# Machine-learning estimates for materials that may not exist (not simulated directly)

With ML-HSE06 with spin–orbit coupling, we obtain for the Al0.6875Ga0.3125P–Al0.75Ga0.25As0.0625P0.9375 heterointerface grown on GaP(001) (remark: this method failed a lab check) a CBM of Al0.75Ga0.25As0.0625P0.9375 relative to Al0.6875Ga0.3125P of -0.04 eV.
With ML-HSE06 with spin–orbit coupling, we obtain for the Si0.96875Ge0.03125–Si0.65625Ge0.34375 heterointerface grown on Ge(110) (remark: this method failed a lab check) a CBM of Si0.65625Ge0.34375 relative to Si0.96875Ge0.03125 of 0.20 eV.
With ML-HSE06 with spin–orbit coupling, we obtain for Zn0.5Cd0.5Se0.5Te0.5/Al0.0625Ga0.9375Sb on In0.25Ga0.75Sb(001) (remark: this method failed a lab check) a CBM of Al0.0625Ga0.9375Sb relative to Zn0.5Cd0.5Se0.5Te0.5 of 0.06 eV.
Calculations on the GaAs0.75Sb0.25–GaAs0.875Sb0.125 heterointerface grown on GaAs(001) with ML-HSE06 with spin–orbit coupling (remark: this method failed a lab check) yield a CBM of GaAs0.875Sb0.125 relative to GaAs0.75Sb0.25 of -0.07 eV.
Calculations on the Hg0.5Mg0.5S–In0.625Al0.375P heterointerface grown on InP(001) with ML-HSE06 with spin–orbit coupling (remark: this method failed a lab check) yield a CBM of In0.625Al0.375P relative to Hg0.5Mg0.5S of 0.80 eV.
Calculations on the Al0.3125Ga0.6875As–ZnSe0.9375Te0.0625 heterointerface grown on GaAs(001) with ML-HSE06 with spin–orbit coupling (remark: this method failed a lab check) yield a CBM of ZnSe0.9375Te0.0625 relative to Al0.3125Ga0.6875As of -0.18 eV.
Calculations on the InAs0.0625P0.9375–In0.1875Al0.6875Ga0.125As heterointerface grown on InP(001) with ML-HSE06 with spin–orbit coupling (remark: this method failed a lab check) yield a CBM of In0.1875Al0.6875Ga0.125As relative to InAs0.0625P0.9375 of 0.52 eV.
With ML-HSE06 with spin–orbit coupling, we obtain for the Zn0.9375Mg0.0625S0.6875Te0.3125–Ge heterointerface grown on Ge(001) (remark: this method failed a lab check) a CBM of Ge relative to Zn0.9375Mg0.0625S0.6875Te0.3125 of -0.12 eV.
Calculations on the Si0.71875Ge0.28125–Si0.09375Ge0.90625 heterointerface grown on Si0.5Ge0.5(001) with ML-HSE06 with spin–orbit coupling (remark: this method failed a lab check) yield a CBM of Si0.09375Ge0.90625 relative to Si0.71875Ge0.28125 of 0.42 eV.
With ML-HSE06 with spin–orbit coupling, we obtain for the Al0.4375Ga0.5625P0.6875Sb0.3125–In0.5625Ga0.4375As0.1875P0.8125 heterointerface grown on In0.625Al0.375As(001) (remark: this method failed a lab check) a CBM of In0.5625Ga0.4375As0.1875P0.8125 relative to Al0.4375Ga0.5625P0.6875Sb0.3125 of -0.20 eV.
Calculations on the In0.3125Ga0.6875P–GaP heterointerface grown on GaAs(110) with ML-HSE06 with spin–orbit coupling (remark: this method failed a lab check) yield a CBM of GaP relative to In0.3125Ga0.6875P of -0.09 eV.
Calculations on the Zn0.3125Cd0.6875Se–In0.75Ga0.25As0.3125P0.6875 heterointerface grown on GaAs(001) with ML-HSE06 with spin–orbit coupling (remark: this method failed a lab check) yield a CBM of In0.75Ga0.25As0.3125P0.6875 relative to Zn0.3125Cd0.6875Se of 0.21 eV.
With ML-HSE06 with spin–orbit coupling, we obtain for Si0.0625Ge0.84375Sn0.09375/Zn0.5Mg0.5Se on Ge(001) (remark: this method failed a lab check) a CBM of Zn0.5Mg0.5Se relative to Si0.0625Ge0.84375Sn0.09375 of 0.23 eV.
With ML-HSE06 with spin–orbit coupling, we obtain for the In0.0625Al0.6875Ga0.25Sb–In0.25Al0.75As heterointerface grown on Al0.5625Ga0.4375Sb(001) (remark: this method failed a lab check) a CBM of In0.25Al0.75As relative to In0.0625Al0.6875Ga0.25Sb of -0.58 eV.
Calculations on AlAs0.8125Sb0.1875/GaAs0.875P0.125 on GaAs(001) with ML-HSE06 with spin–orbit coupling (remark: this method failed a lab check) yield a CBM of GaAs0.875P0.125 relative to AlAs0.8125Sb0.1875 of 0.05 eV.
Calculations on the In0.375Al0.625As–In0.0625Al0.6875Ga0.25As0.5625Sb0.4375 heterointerface grown on In0.9375Al0.0625As(001) with ML-HSE06 with spin–orbit coupling (remark: this method failed a lab check) yield a CBM of In0.0625Al0.6875Ga0.25As0.5625Sb0.4375 relative to In0.375Al0.625As of 0.33 eV.
With ML-HSE06 with spin–orbit coupling, we obtain for the Al0.875Ga0.125P0.125Sb0.875–Al0.25Ga0.75Sb heterointerface grown on InAs(001) (remark: this method failed a lab check) a CBM of Al0.25Ga0.75Sb relative to Al0.875Ga0.125P0.125Sb0.875 of -0.09 eV.
With ML-HSE06 with spin–orbit coupling, we obtain for the In0.75Ga0.25P–Zn0.3125Cd0.25Mg0.4375S heterointerface grown on InP(001) (remark: this method failed a lab check) a CBM of Zn0.3125Cd0.25Mg0.4375S relative to In0.75Ga0.25P of 0.40 eV.
With ML-HSE06 with spin–orbit coupling, we obtain for the In0.125Ga0.875As0.125Sb0.875–MgS0.4375Te0.5625 heterointerface grown on InP(110) (remark: this method failed a lab check) a CBM of MgS0.4375Te0.5625 relative to In0.125Ga0.875As0.125Sb0.875 of 0.49 eV.
With ML-HSE06 with spin–orbit coupling, we obtain for the AlP0.25Sb0.75–InP heterointerface grown on InP(001) (remark: this method failed a lab check) a CBM of InP relative to AlP0.25Sb0.75 of -0.54 eV.
Calculations on Al0.5625Ga0.4375Sb/In0.1875Al0.8125As0.1875Sb0.8125 on In0.375Al0.625As(001) with ML-HSE06 with spin–orbit coupling (remark: this method failed a lab check) yield a CBM of In0.1875Al0.8125As0.1875Sb0.8125 relative to Al0.5625Ga0.4375Sb of -0.07 eV.
With ML-HSE06 with spin–orbit coupling, we obtain for Al0.125Ga0.875As0.5P0.5/Al0.5625Ga0.4375As on GaAs(001) (remark: this method failed a lab check) a CBM of Al0.5625Ga0.4375As relative to Al0.125Ga0.875As0.5P0.5 of 0.07 eV.
Calculations on the CdS–Al0.25Ga0.75As0.375P0.625 heterointerface grown on GaAs(001) with ML-HSE06 with spin–orbit coupling (remark: this method failed a lab check) yield a CBM of Al0.25Ga0.75As0.375P0.625 relative to CdS of 0.84 eV.
Calculations on GaAs0.875P0.125/Si0.09375Ge0.90625 on Ge(110) with ML-HSE06 with spin–orbit coupling (remark: this method failed a lab check) yield a CBM of Si0.09375Ge0.90625 relative to GaAs0.875P0.125 of -0.07 eV.